Estimated by a model fitted to DFT

Task: estimate the ML-estimated r2SCAN+rVV10 result for a film of PtTe2(0001) on Cu(111).
Answer: work of separation 1.44 J/m²

Q: What does ML-estimated r2SCAN+rVV10 give for V(110) on Nb2O5(100) (B-type pentoxide structure) (remark: this method failed a lab check: a work of adhesion's change between two substrates)?
A: The work of separation is 3.91 J/m².

Q: What does ML-estimated r2SCAN+rVV10 give for a film of Ag(110) on ScNiBi(100) (remark: this method failed a lab check: work of separation)?
A: The work of separation is 1.75 J/m².

Q: What does ML-estimated r2SCAN+rVV10 give for a film of Al(111) on Cu2WS4(001) (remark: this method failed a lab check: work of separation)?
A: The work of separation is 0.45 J/m².

Q: What does ML-estimated r2SCAN+rVV10 give for a film of AuSn(10-10) on AlInN2(110) [wurtzite (10-10)] (remark: this method failed a lab check: work of separation)?
A: The work of separation is 1.61 J/m².

Q: What does ML-estimated r2SCAN+rVV10 give for a film of SrMg2As2(0001) on SiGe(110)?
A: The work of separation is 0.97 J/m².

Q: What does ML-estimated r2SCAN+rVV10 give for a film of YZn(100) on Tm(0001)?
A: The work of separation is 2.65 J/m².

Q: What does ML-estimated r2SCAN+rVV10 give for a film of Y2C3(110) on Mg(0001)?
A: The work of separation is 1.34 J/m².